Values estimated by a neural network for possibly hypothetical materials.

Crystal, Space group, System, Functional, Remark, Result
monoclinic BaTeS3, #11, -, ML-r2SCAN+rVV10, -, effective mass (holes) 0.79 m0
orthorhombic AgNb2Hf, #71, -, ML-r²SCAN, -, incompressibility 141 GPa
glassy Ga9As19Te24Se48 (at.%), -, -, an ML model of a learned potential, -, dens. 4.77 g/cm³
"cubic Ca(100) grown on chalcopyrite-type CuPN2(110), coincidence cell 2", -, -, ML-r2SCAN+rVV10, this method failed a lab check, work of separation 2.74 J m⁻²
Ga0.3125Al0.6875As/Al0.125In0.875P interface on GaAs(001), -, -, ML-HSE06 + spin-orbit coupling, this method failed a lab check, CBO (In0.875Al0.125P relative to Al0.6875Ga0.3125As) -0.29 eV
monoclinic PdPrKO3(001) surface, #12, -, ML-r²SCAN, 4f levels left out, ionization potential 2.52 eV
tetragonal MnLiSiGeAs3(211) surface, #82, -, ML-RPBE, -, DFT-RPBE adsorption energy E_ads of H -0.21 eV
rhombohedral SnZr2Te, #166, "neutral tellurium vacancy, Te-rich", ML-r2SCAN+rVV10, -, E_f 3.86 eV
AgBi2GaSe5, Cmc21, "Cr on Ga's site, in the growth that favours it most", ML-r2SCAN with HSE06 band edges, further charges may be stable, formation energy (E_F = E_g/2) 0.85 eV
Nb3Au/AlSb(110), -, -, ML-r²SCAN, -, interfacial energy γ 0.77 J m⁻²
monoclinic TiPbSr2O6, #14, -, ML-r²SCAN, -, incompressibility 149 GPa
rhombohedral Sn23Rh36Ca(0001) surface, #146, -, ML-r²SCAN, -, γ_surf 1.25 J m⁻²
triclinic AgEuI6, #2, -, ML-r2SCAN+rVV10, -, predicted bandgap 0.00 eV
trigonal BaNaAsSe3, #147, "neutral selenium vacancy, Se-rich", ML-r²SCAN, -, E_f 1.65 eV
monoclinic AgLaTe2, #14, zinc on the lanthanum site, "an ML model of the study of a defect (r2SCAN+rVV10, against HSE06's band edges)", further charges may be stable, ΔE_f of the defect at midgap under optimal growth conditions for its formation 1.09 eV
monoclinic V2Ti4Ta8Sc4B15(10-1) surface, #12, -, an ML model of the study of adsorption in HSE06 (starting from r2SCAN's structures), -, H adsorption energy (HSE06) -1.32 eV